Machine-learning estimates, not calculations

Nb on the Al sublattice as a nearest neighbour of the Al monovacancy in zinc-blende AlAs in F-43m was studied in surrogate HSE06 (remark: shallow levels aren't counted), where its -1/-2 level, VBM-referenced equals 1.63 eV.

The Mg_Si-Na_i pair in 4H-SiC was studied in surrogate HSE06, where its binding energy, neutral complex from neutral partners equals 3.38 eV.